# A fitted model's guesses for known or invented materials (not calculations)

Formula  Symmetry  Functional  Static dielectric constant
indium aluminum fluoride (InAlF6)  Fm-3m  ML-r²SCAN+U and HSE06  4.99
cesium uranium fluoride (Cs2UF6)  P-3m1  ML-r²SCAN+U and HSE06  8.0